| Crystal | Space group | Method | Result |
|---|---|---|---|
| Ho2Mg6Nb3Pd3 | P3 | ML-r2SCAN | solar absorptivity of the opaque material 38 % |
| tetragonal Ag2 Au3 Ga2 Ir3 Zn2 | P4/mmm, No. 123 | ML-r2SCAN | reflectance at a wavelength of 450 nm 49 % |
| tetragonal Cd2 S1 Te1 | I-42d, No. 122 | ML-r2SCAN+rVV10 and r2SCAN | maximum longitudinal piezoelectric strain coefficient 5 pC/N |
| trigonal Mg4 O51 Ta18 Ti1 | P31m, No. 157 | ML-r2SCAN | max. piezo charge constant d (shear mode) 4 pC/N |
| tetragonal Al5 Ni1 Pt4 | P4/mmm, No. 123 | ML-r2SCAN | T_vis of a 10 nm film 44 % |
| CuKSi6As6 | P-4 | ML-DD-r2SCANH with spin-orbit coupling | Eg^dir − Eg (DD-r2SCANH) 0.05 eV |
| monoclinic Sb1 Se4 Ti1 | C2/m, No. 12 | ML-r2SCAN+rVV10 | real permittivity ε′ at 633 nm 5 |
| rhombohedral As1 Pa3 | R-3m, No. 166 | ML-r2SCAN | cell volume per atom 23 Å³/atom |
| monoclinic O7 Sb2 Si1 | P2, No. 3 | ML-r2SCAN+rVV10 | atomisation energy per atom 5.0 eV per atom |
| NiAs-type RhTe (10-11)/hexagonal NbAu2 (11-20) | - | ML-r2SCAN+rVV10 | work function of RhTe minus that of NbAu2 -0.4 eV |
| R-3m La2GeI2(0001) on P63/mmc WSe2(0001) | - | ML-r2SCAN+rVV10 with HSE06 band edges | conduction band offset of La2GeI2 with respect to WSe2 -0.8 eV |
| triclinic Ag1 O9 Pt1 Sb3 | P-1, No. 2 | ML-r2SCAN with spin–orbit coupling | valence-band spin-splitting coefficient α 0.000 eV Å |
| orthorhombic Au1 Ca1 Cu1 Th1 | Pmc2_1, No. 26 | ML-r2SCAN | width of the hyperbolic region 0.00 eV |
| Pt4MoIr3 | I4/mmm | ML-r2SCAN | atomisation energy per atom 6.3 eV per atom |
| triclinic B5 Ir3 | P-1, No. 2 | ML-r2SCAN | Fermi-level density of states 0.20 per eV per atom |
| Tl6FeV3O18 | P1 | ML-r2SCAN+U | Poisson coefficient 0.35 |
| orthorhombic La3 V1 Zn4 | Fmmm, No. 69 | ML-r2SCAN | maximum spin moment within an atomic sphere 2.3 Bohr magnetons |
| hexagonal Au1 Ge2 In1 Zr4 | P-6m2, No. 187 | ML-r2SCAN | minimum plasma energy ħω_p 2.1 eV |
| rhombohedral Hf4 Ir2 Ru1 | R-3m, No. 166 | ML-r2SCAN | imaginary dielectric function ε2 (interband only) at 1.5 eV 19 |
| cubic Sn1 Zn3 | Pm-3m, No. 221 | ML-r2SCAN | imaginary dielectric function ε2 (interband only) at 1 eV 35 |
| Ba3Mg3Al8 | Immm | ML-r2SCAN | Fermi-level density of states 0.29 per eV per atom |
| La4Bi2C | Cmce | ML-r2SCAN | Fermi-level density of states 0.68 per eV per atom |
| hexagonal Al1 Ga4 Mg1 | P6/mmm, No. 191 | ML-r2SCAN | volume-specific absorption cross-section σ_abs/V of a small sphere in H₂O (400–700 nm) 3.1 μm²/μm³ |
| Li8Th3HfTe12 | C2 | ML-r2SCAN | Young modulus 40 GPa |
| hexagonal Al3 Ni2 Zr1 | P6/mmm, No. 191 | ML-r2SCAN | magnitude of the spin polarisation P at the Fermi energy 4 % |
| tetragonal Al4 Sn1 Sr2 Zn3 | P-4m2, No. 115 | ML-r2SCAN | root-mean-square Fermi velocity 8 ×10⁵ m/s |
| Th5Re3C8 | P4/mbm | ML-r2SCAN | width of the hyperbolic region 0.00 eV |
| tetragonal Ga1 Ir8 O10 Sc1 | P4/mmm, No. 123 | ML-r2SCAN | Poisson coefficient 0.34 |
| Ba2Co4Ga3B | P-4m2 | ML-r2SCAN | imaginary dielectric function ε2 (interband only) at 1 eV 29 |
| orthorhombic Ca1 Fe1 Ge1 Zn2 | Imm2, No. 44 | ML-r2SCAN | spin-orbit-corrected formation energy per atom -0.2 eV per atom |
| monoclinic Au8 Mg2 Sc1 | C2/m, No. 12 | ML-r2SCAN | Fermi-level density of states 0.27 per eV per atom |
| trigonal O6 Pt1 Sb1 Sr1 | P312, No. 149 | ML-r2SCAN | solar absorptivity of the opaque material 84 % |